Approximate values from a learned model for real and hypothetical materials (not simulated directly):

When CuCo₂Ti (space group P4/mmm) is calculated with ML-r2SCAN meta-GGA, the free-carrier plasma frequency is 3.4 eV.

We ran ML-r2SCAN meta-GGA on Sc6InHf (space group Pm-3) and found that its free-carrier plasma frequency is 1.9 eV.

When Zr20Co8PtAu3 (space group P3m1) is calculated with ML-r2SCAN meta-GGA, the free-carrier plasma frequency is 1.6 eV.

When In₄NiCa (space group Cm) is calculated with ML-r2SCAN meta-GGA, the free-carrier plasma frequency is 4.6 eV.

We ran ML-r2SCAN meta-GGA on CrGaSiNi₂ (space group P4₃22) and found that its free-carrier plasma frequency is 2.1 eV.

When Rh₃BaBAs (space group Cmcm) is calculated with ML-r2SCAN meta-GGA, the free-carrier plasma frequency is 2.6 eV.

When Au₉Al₉Y₃Rb₄ (space group P3m1) is calculated with ML-r2SCAN meta-GGA, the free-carrier plasma frequency is 3.1 eV.

When GaRh₂Sc₂ (space group Immm) is calculated with ML-r2SCAN meta-GGA, the free-carrier plasma frequency is 4.1 eV.

We ran ML-r2SCAN meta-GGA on W₂PdIr₃Ni₆ (space group Cmc2₁) and found that its free-carrier plasma frequency is 2.7 eV.

We ran ML-r²SCAN+rVV10 on Ni2RhSe6 (space group C2/m) and found that its free-carrier plasma frequency is 2.8 eV.

We ran ML-r2SCAN meta-GGA on InAgPdLa (space group R3m) and found that its free-carrier plasma frequency is 4.5 eV.

When SnGa₂MnSr (space group Imm2) is calculated with ML-r2SCAN meta-GGA, the free-carrier plasma frequency is 3.1 eV.

When MgVNi2 (space group P4/mmm) is calculated with ML-r2SCAN meta-GGA, the free-carrier plasma frequency is 4.0 eV.

When Au₂NdP₂ (space group I4/mmm) is calculated with ML-r2SCAN meta-GGA, the free-carrier plasma frequency is 4.4 eV.

We ran ML-r2SCAN meta-GGA on MoCr₃C₂ (space group P-4m2) and found that its free-carrier plasma frequency is 3.4 eV.

When NbTi₄Ge₃ (space group I4/mcm) is calculated with ML-r2SCAN meta-GGA, the free-carrier plasma frequency is 2.4 eV.